Task: estimate the ML-r2SCAN+rVV10 result for a neutral Ca monovacancy in Ba4Ca8As9 (space group I-43d) (Ca-rich).
Answer: formation energy 3.9 eV

Task: estimate the ML-DFT-r2SCAN result for Ba3Al3Ge2SbO14 (space group P321).
Answer: formation energy per atom -2.8 eV/atom

Q: What does ML-DFT-r2SCAN give for the (40-1) surface plane of CdH2P2O7 (space group C2/c)?
A: The E_vac − E_VBM is 8.0 eV.

Task: estimate the ML-r2SCAN with HSE06 band edges result for Mg-site In in CaTi2O4-type magnesium aluminate (in the growth that favours it most) (remark: further charges may be stable).
Answer: ΔHf (EF = E_VBM + Eg/2) 0.9 eV

Q: What does ML-r2SCANh give for KNbO2F2 (space group Pbcm) (remark: without LO-TO splitting)?
A: The highest Γ-point phonon frequency is 902 cm^-1.

Q: What does ML-r2SCAN, quasi-harmonic to first order give for In2AlO4 (space group C2/m)?
A: The mean linear thermal expansion coefficient at 300 K from r2SCAN is 7 ×10⁻⁶ K⁻¹.

Q: What does ML-DFT-r2SCAN give for Li7YZr2N6 (space group P-31m)?
A: The formation energy per atom is -1.2 eV/atom.

Q: What does ML-r2SCANh give for Sr7ZnSiAs2S7 (space group P21/m)?
A: The formation energy per atom is -1.9 eV/atom.

Task: estimate the ML-r2SCAN+rVV10 with HSE06 band edges result for Si(111) with a KLuS2(10-14) overlayer.
Answer: valence band offset ΔEv (positive if lower in Si) -2.0 eV

Q: What does ML-r2SCAN+rVV10 give for a film of Pb(111) on Ti-terminated Ti2SC(0001) (remark: this method failed a lab check)?
A: The work of separation W_sep is 2.8 J/m².

Q: What does ML-r2SCAN+rVV10 give for melt-quenched amorphous Se0.6Ge0.28Te0.12 (remark: a learned potential made the glass)?
A: The density ρ is 4.3 g/cm3.

Task: estimate the ML-r2SCAN+rVV10 with HSE06 band edges result for Pm-3m NiAl(110) on I4/mmm Sr2TiO4(001) (remark: this method failed a lab check).
Answer: Ec − EF at the interface 0.1 eV

Task: estimate the ML-r2SCAN+rVV10 with HSE06 band edges result for a film of TiN(001) on corundum-structured In2O3(0001).
Answer: Ec − EF at the interface -0.7 eV

Q: What does ML-r2SCAN+U give for Sr2TaVO6 (space group I4/m)?
A: The hole effective mass is 6 mₑ.

Q: What does ML-r2SCAN+rVV10 with HSE06 band edges give for Sb-site C in chalcopyrite MgSnSb2 (in the growth that favours it most) (remark: further charges may be stable)?
A: The ΔHf (EF = E_VBM + Eg/2) is 2.7 eV.

Q: What does ML-r2SCAN+rVV10 give for MgAl2SiP4 (space group Pmc21)?
A: The κL (avg., isotopically pure, 300 K, r2SCAN-BTE) is 33 W/m·K.

Task: estimate the ML-r2SCAN+rVV10 with HSE06 band edges result for TiO2(101) (I41/amd) with a RbLuS2(10-11) overlayer.
Answer: valence band offset ΔEv (positive if lower in TiO2) 2.4 eV

Task: estimate the ML-DFT-PBEsol result for the (11-22) surface of Ti5AgSb3 (space group P63/mcm).
Answer: E_surf 1.4 J/m²

Task: estimate the ML-DFT-r2SCAN result for Sr4GaP2H9 (space group P21).
Answer: formation energy per atom -0.6 eV/atom

Task: estimate the ML-RPBE result for the (041) surface plane of LaCu4Si2 (space group Cmmm).
Answer: ΔE_ads(NH2) at the RPBE level -0.4 eV

Task: estimate the ML-r2SCAN+rVV10 result for TaVSe3 (space group C2/m).
Answer: K0 48 GPa

Task: estimate the ML-DFT-r2SCAN result for crystalline TaTi on amorphous HfO2 with 2 O/nm² between them (remark: a learned potential made the glass).
Answer: work of separation with slabs frozen at the interface geometry 3.7 J/m²

Task: estimate the ML-DFT-r2SCAN result for the (0001) surface plane of Fr2Rh4S7 (space group R3m).
Answer: E_vac − E_VBM 2.2 eV

Q: What does ML-DFT-HSE06 give for Hf-site Mn in Ba2HfO4 (space group I4/mmm) (remark: further charges may be stable)?
A: The transition level ε(+1/0) measured from the VBM is 0.3 eV.